Learned estimates of DFT results (not simulated directly).

With ML-r2SCAN+rVV10 with HSE06 band edges, we obtain for the H-phase Ti2AlN(10-10)/cubic CaTe(100) interface (remark: this method failed a lab check) a Schottky barrier Φn of 0.49 eV.
Calculations on triclinic CuTiZr3Ta3O16 (P1, #1) with ML-r2SCAN yield a compression modulus of 183 GPa.
With ML-r2SCAN, we obtain for monoclinic Ca8Mg7PbO16 (Cm, #8) an ion-clamped dielectric constant (r²SCAN) of 3.75.
Calculations on an AlAs/Al0.6875Ga0.3125Sb heterostructure, pseudomorphic on In0.81Al0.19As(001) with ML-HSE06 + SOC (remark: this method failed a lab check) yield a VBO (first layer − the second layer) of -0.77 eV.
With ML-r2SCAN+rVV10, we obtain for hexagonal VP(10-10) on an orthorhombic Pd3B(010) substrate (remark: this method failed a lab check) an ideal work of separation of 2.85 J/m^2.
Calculations on Cl incorporated on the O sublattice in orthorhombic lanthanum rhodium oxide with ML-r2SCAN with HSE06 band edges (remark: further charges may be stable) yield a transition level ε(0/+1) measured from the VBM of 1.75 eV.
Calculations on rhombohedral BaCo(01-11) surface (R-3m, #166) with ML-r2SCAN yield a vacuum work function of 2.32 eV.
Calculations on rhombohedral Cs4NbSbS3 (R3m, #160) with ML-r2SCAN yield an ion-clamped dielectric constant (r²SCAN) of 4.08.
With ML-r2SCAN+rVV10, we obtain for rhombohedral BaNiF6(11-20) on a rhombohedral Th3N4(0001) substrate (remark: this method failed a lab check) an ideal work of separation of 1.76 J/m^2.
With ML-HSE06, we obtain for rhombohedral La5NS4 (R-3m, #166) a predicted E_gap of 0.00 eV.
With ML-r2SCAN, we obtain for tetragonal NaTa2InTe5Ir2(110) surface (P4/nmm, #129) a r²SCAN ΔE_ads(O) of -0.17 eV.
With ML-r2SCAN, we obtain for Ti with Pt in solid solution (450 K) a Gibbs free energy of grain boundary segregation of -0.43 eV.
With ML-r2SCAN, we obtain for ZrOs on β-Ga2O3(100) an energy per unit interface area of -1.89 J/m^2.
Calculations on monoclinic C7H5NSe3S (P21/c, #14) with ML-r2SCAN+rVV10 yield a predicted E_gap of 1.73 eV.
Calculations on Sc at infinite dilution in rhombohedral elemental antimony (Sb) (R-3m, #166) with ML-r2SCAN+rVV10 yield a dissolution energy from the elemental solute of -0.68 eV.
With ML-r2SCAN, we obtain for ZrNbSi2 (P4/mmm) a plasma energy ħω_p of 6.02 eV.
Calculations on the monolayer ZrS3/Ag(111) interface with ML-r2SCAN+rVV10 with HSE06 band edges (remark: this method failed a lab check) yield a Schottky barrier Φn of 0.04 eV.
With ML-r2SCAN with HSE06's shift, we obtain for amorphous Y70Zr19Mo11 oxide (remark: a learned potential made the glass; this method failed a lab check) a predicted optical gap E_opt from Tauc extrapolation of 4.09 eV.
With ML-DD-RSH-CAM, we obtain for Ga incorporated on the As sublattice in monoclinic AuAsO4 (C2/c, #15) (remark: further charges may be stable) an acceptor ionization energy (−1/0) of 2.64 eV.
Calculations on amorphous gallium titanium oxynitride (Ga0.93Ti0.07O1.234N0.201) with ML-r2SCAN (remark: a learned potential made the glass) yield a predicted bandgap energy with band tails included of 2.65 eV.
Calculations on YSbO3 (C2/m) with ML-r2SCAN+rVV10 yield a G-modulus of 32.2 GPa.
With ML-r2SCAN, we obtain for tetragonal Sr4LaPd5 (P4/mmm, #123) a G-modulus of 20.5 GPa.
With ML-r2SCAN, we obtain for cubic Sr2YBiO6 (Pn-3, #201) a hole effective mass mp* of 3.4 mₑ.
Calculations on amorphous SiO2/HfO2 with an oxide layer of 75% Tb and 25% Ag with ML-r2SCAN (remark: a learned potential made the glass; this method failed a lab check; the HfO2 is largely crystalline) yield a gate threshold voltage shift of -0.702 V.
With ML-r2SCAN, we obtain for orthorhombic HfSnO4(001) surface (Cmmm, #65) a γ_surf of 1.59 J/m^2.
Calculations on the tetragonal Nb5Si3(100)/orthorhombic Sn2S3(101) interface with ML-r2SCAN+rVV10 with HSE06 band edges (remark: this method failed a lab check) yield a Schottky barrier Φn of 0.50 eV.
Calculations on TiCr2 on GaP(110) with ML-r2SCAN yield an energy per unit interface area of 0.13 J/m^2.
Calculations on orthorhombic ZrNbN2 (Amm2, #38) with ML-r2SCAN yield a predicted E_gap of 0.00 eV.
Calculations on a vacant O site in monoclinic hafnium molybdate (HfMo2O8) (C2/m, #12) (growth conditions most conducive to defect formation) with ML-r2SCAN+rVV10 with HSE06 band edges (remark: further charges may be stable) yield a formation energy (EF = Eg/2) of 0.62 eV.
With ML-r2SCAN+rVV10, we obtain for a-Hf0.54Ta0.26B0.2O2.03 (remark: a learned potential made the glass) a per-atom formation energy of -3.31 eV/atom.
With ML-r2SCAN+rVV10, we obtain for rhombohedral KNdS2(10-14) on a tetragonal Ba2ZrO4(001) substrate (remark: this method failed a lab check) an ideal work of separation of 0.97 J/m^2.
Calculations on orthorhombic WRh2 (Pnma, #62) with ML-r2SCAN yield a compression modulus of 314 GPa.